Estimates for ideal, clean interfaces

estimated r2SCAN+rVV10 gives Im-3m Ra(110) on Pnma Cr3C(010) a work of separation of 1.73 J/m2.

estimated r2SCAN+rVV10 gives KI (100) [Fm-3m] on HfO2 (100) [Pca21] a work of separation of 0.52 J/m2.

estimated r2SCAN+rVV10 gives ScPt3 (110) [Pm-3m] on YPt2 (110) [Fd-3m] a work of separation of 4.41 J/m2.

estimated r2SCAN+rVV10 gives Sr3SiO (001) [Pnma] on SrTiO3 (110) [Pm-3m] a work of separation of 1.06 J/m2.

estimated r2SCAN+rVV10 predicts that Pm-3m LaPd3(111) on R-3m PtCoO2(0001) has a work of separation of 4.42 J/m2.

estimated r2SCAN+rVV10 predicts that HoHg (110) [Pm-3m] on YB12 (110) [Fm-3m] has a work of separation of 3.21 J/m2.

estimated r2SCAN+rVV10 predicts that Co2FeSi (110) [Fm-3m] on Nb3Al2C (110) [P4132] has a work of separation of 4.42 J/m2.

estimated r2SCAN+rVV10 predicts that Zr (0001) [P63/mmc] on Li (110) [Im-3m] has a work of separation of 1.84 J/m2.

estimated r2SCAN+rVV10 predicts that YRh2 (111) [Fd-3m] on Ti3AlC2 (0001) [P63/mmc] has a work of separation of 3.81 J/m2.

estimated r2SCAN+rVV10 gives Fe3Al (110) [Fm-3m] on Bi2OS2 (001) [P4/nmm] (remark: this method failed a lab check: work of separation) a work of separation of 2.09 J/m2.

estimated r2SCAN+rVV10 gives Ta2O5 (110) covered by Tl (0001) (remark: this method failed a lab check: a work of adhesion's change between two substrates) a work of separation of 0.67 J/m2.

estimated r2SCAN+rVV10 gives Cmcm FeAl6(100) on C2/m Hf2Te(100) a work of separation of 1.77 J/m2.

estimated r2SCAN+rVV10 predicts that Th (110) [Fm-3m] on ScB12 (100) [Fm-3m] has a work of separation of 3.7 J/m2.

estimated r2SCAN+rVV10 predicts that Ti-terminated Ti3AlC2 (0001) covered by Pb (001) (remark: this method has passed no lab check, and failed one on pairs that react) has a work of separation of 2.47 J/m2.

estimated r2SCAN+rVV10 predicts that Mo3B2 (201) [P4/mbm] on NbN (10-12) [P-6m2] has a work of separation of 4.5 J/m2.

estimated r2SCAN+rVV10 predicts that MgPd (110) [Pm-3m] on La2Zr2O7 (110) [Fd-3m] (remark: this method failed a lab check: work of separation) has a work of separation of 0.77 J/m2.

estimated r2SCAN+rVV10 gives YAg (111) [Pm-3m] on SiO2 (101) [I-42d] (remark: this method failed a lab check: work of separation) a work of separation of 2.82 J/m2.

estimated r2SCAN+rVV10 gives R-3m HgIn(10-14) on I41/amd ScVO4(110) (remark: this method failed a lab check: work of separation) a work of separation of 0.53 J/m2.

estimated r2SCAN+rVV10 gives BeSe (100) [F-43m] on Bi12GeO20 (100) [I23] a work of separation of 1.55 J/m2.

estimated r2SCAN+rVV10 predicts that Cu (111) [Fm-3m] on LiI (100) [Fm-3m] (remark: this method failed a lab check: work of separation) has a work of separation of 0.46 J/m2.

estimated r2SCAN+rVV10 gives Pm-3m ZrRh3(110) on Im-3m K(100) a work of separation of 1.36 J/m2.

estimated r2SCAN+rVV10 gives CrO2 (110) [P42/mnm] on Pt (100) [Fm-3m] a work of separation of 1.98 J/m2.

estimated r2SCAN+rVV10 predicts that BaPdS2 (110) [Cmcm] on Ba3MgNb2O9 (10-12) [P-3m1] has a work of separation of 0.88 J/m2.

estimated r2SCAN+rVV10 gives PtSe2 (0001) [P-3m1] on AgI (110) [F-43m] (remark: this method failed a lab check: work of separation) a work of separation of 0.22 J/m2.